Surrogate-model predictions

Calculations on orthorhombic CuSe2(010)/cubic TaIr3(111) with ML-estimated r²SCAN+rVV10 yield a W_sep of 2.27 J/m². Calculations on Ni(111) on MgO(110) (rock salt structure) with ML-estimated r²SCAN+rVV10 (remark: this method failed a lab check: a work of adhesion's change between two substrates) yield a W_sep of 1.94 J/m². Calculations on cubic AuZn(100)/monoclinic HfZrO4(001) [ferroelectric hafnia (100)] with ML-estimated r²SCAN+rVV10 (remark: this method failed a lab check: work of separation) yield a W_sep of 1.23 J/m². Calculations on hexagonal WN(10-10)/ilmenite-type CaSnO3(10-14) with ML-estimated r²SCAN+rVV10 (remark: this method failed a lab check: work of separation) yield a W_sep of 1.18 J/m².